Predictions of a model fitted to DFT for materials that may not exist (not first-principles results)

We ran ML-r2SCAN on the (111) Co5Rh6Si surface (space group P4/mmm) and found that its WF is 4.61 eV. We ran ML-r2SCAN on TbO(NO3) (space group Aem2) and found that its electronic part of the relative permittivity at the r²SCAN level is 3.07.